Estimates, from a fitted model

For each compound: ML-estimated formation enthalpy [eV/atom]; ML-estimated indentation hardness [GPa]; ML-estimated polycrystalline shear modulus [GPa]; ML-estimated incompressibility [GPa]
PdCaP3: -0.77 6.2 41.0 91
Ni2PHO5: -1.79 6.9 52 100
LaSi3: -0.51 5.1 48.6 79
Ti2Ta: -0.02 3.30 27.4 124
Rh4La: -0.36 3.57 58 160
HgSrO3: -1.40 3.23 25.0 71
LaTl0.03Co0.97O2.992: -2.56 9.0 69 147
LaAl0.13Ni4.87: -0.27 5.0 60 136
IN: 0.57 0.82 6.3 10.0
InBe3Li3As4: -0.46 5.3 43.1 56
Sn6Ca4Ba5: -0.75 1.82 19.4 30.3
Bi2Se2.23Te0.77: -0.26 1.13 19.9 41.7
PdBr4: -0.26 0.85 7.2 14.6
ZrBa3O: -1.14 1.85 12.9 26.1
InClO: -1.70 2.08 22.0 37.2
BTe: -0.04 2.72 27.9 37.9